# A fitted model's guesses for real and hypothetical materials (not first-principles results)

InGeAsO6 (P-31c) | ML-DFT (r2SCAN) | electron mass (along c) 0.284 m_e
orthorhombic CaTl2SnI3Br3 (Pna21, no. 33) | ML-r2SCAN+rVV10 | electron mass (along c) 0.57 m_e
orthorhombic CsGdMgTe3 (Cmcm, no. 63) | ML-r2SCAN+rVV10 | electron mass (along c) 12.3 m_e
orthorhombic Be9BO9N (Pmm2, no. 25) | ML-r2SCAN+U | electron mass (along c) 0.58 m_e
CsRbGeS2 (Imm2) | ML-r2SCAN+rVV10 | electron mass (along c) 1.74 m_e
BeCd7Si4Sn4P16 (P-1) | ML-DFT (r2SCAN) | electron mass (along c) 0.256 m_e
orthorhombic KRb4Cl5 (Immm, no. 71) | ML-r2SCAN+rVV10 | electron mass (along c) 0.42 m_e
hexagonal SmAlO3 (P63/mmc, no. 194) | ML-DFT (r2SCAN) | electron mass (along c) 0.71 m_e
tetragonal BaHg2F6 (I4/mmm, no. 139) | ML-r2SCAN+U | electron mass (along c) 0.52 m_e
tetragonal K2ScSi4O10F (I4/m, no. 87) | ML-DFT (r2SCAN) | electron mass (along c) 0.55 m_e
trigonal BeHo2NiO5 (P-3c1, no. 165) | ML-r2SCAN+U | electron mass (along c) 7.9 m_e
tetragonal Mg30MnInO32 (P4/mmm, no. 123) | ML-r2SCAN+U | electron mass (along c) 0.78 m_e
orthorhombic RbMnO4 (Pnma, no. 62) | ML-DFT (r2SCAN) | electron mass (along c) 8.5 m_e
monoclinic Ca3YRhO6 (Cm, no. 8) | ML-DFT (r2SCAN) | electron mass (along c) 4.0 m_e
triclinic Y3LuSiS3O5 (P1, no. 1) | ML-DFT (r2SCAN) | electron mass (along c) 1.11 m_e
orthorhombic Ag2MnCl4 (Cmce, no. 64) | ML-DFT (r2SCAN) | electron mass (along c) 0.39 m_e